ML-HSE06+SOC gives GaAsSb (Sb content 50%)/GaSb (substrate: AlAs(001)) (remark: this method failed a lab check) a hole barrier from the first layer into the second of -0.5 eV. ML-r2SCAN+D3 gives amorphous Si5Sb10Se85 (remark: a learned potential made the glass) an estimated gap without tail states of 1.4 eV. ML-HSE06+SOC gives In$_{0.125}$Al$_{0.6875}$Ga$_{0.1875}$N/AlGaN (Al content 43.75%) (substrate: GaN(0001)) (remark: this method failed a lab check) a hole barrier from the first layer into the second of 0.0 eV. ML-DFT-r2SCAN gives the (111) face of Hf-Ti-Zn compound HfTiZn$_2$ [Fm$\bar{3}$m, #225] a work function of 3.9 eV. ML-DFT-r2SCAN predicts that calcium strontium oxide (CaSrO$_2$) [P2$_1$/c, #14] has a hole mass of 2.3 m_e. ML-r2SCAN on a learned potential's paths gives migration of the fluorine interstitial in Sr$_5$(BO$_3$)$_3$F [R$\bar{3}$m, #166] (ion charge: -1, path: the easiest) a migration barrier of 0.2 eV. ML-r2SCAN and r2SCAN+rVV10 predicts that KNaSbAsSe$_4$ [P1, #1] has a static dielectric constant of 12. ML-r2SCAN with HSE06's shift gives amorphous Zr44Pt43W13 oxide (remark: a learned potential made the glass; this method failed a lab check) an estimated Tauc gap of 3.8 eV. ML-r2SCAN+rVV10 predicts that bilayer Ca2CuO2Br2 (remark: this method failed a lab check) has a work of separation of 0.27 J/m². ML-r2SCAN+rVV10 predicts that BaMoO$_4$(001) with an InSb(110) overlayer (remark: this method failed a lab check) has a work of separation of 0.3 J/m². ML-r2SCAN+rVV10 with HSE06 band edges predicts that a SrAl$_4$O$_7$(001)/MgB$_7$(001) stack has a valence offset (film less substrate) of -2.9 eV. ML-DFT-r2SCAN predicts that amorphous ZrMoCuN (atomic ratio Zr:Mo:Cu:N = 45:41:2:12) (remark: a learned potential made the glass) has a density of 7.8 g/cm³.